Rough figures, taken from calculations and perturbed at random.

[approximate r²SCAN (VASP, relaxed)] The electron injection barrier shift for a-Zr0.50Si0.50/Si (contact sample 4, dopant: B_Si, plane 3, site 1, NN: 4 Si) is about 0.3 eV.
The electron injection barrier shift obtained with approximate r²SCAN (VASP, relaxed) for Al for Si in plane 2 (site 3, with 4 Si as neighbours) at a contact of amorphous Ti0.33Si0.67 on Si, sample 1 is about -0.06 eV.
Going by approximate HSE06+SOC, the electron injection barrier shift for the C dopant occupying Si site 4 in plane 1 of an amorphous Ti0.50Si0.50 contact to Si (3 Ti and 3 Si nearest neighbors, sample 13) should be 0.01 eV.
For a-Ni0.50Si0.50/Si (contact sample 3, dopant: In_Si, plane 4, site 1, NN: 4 Si), we find the approximate r²SCAN (VASP, relaxed, spin orbit: False) electron injection barrier shift to be about 0.26 eV.
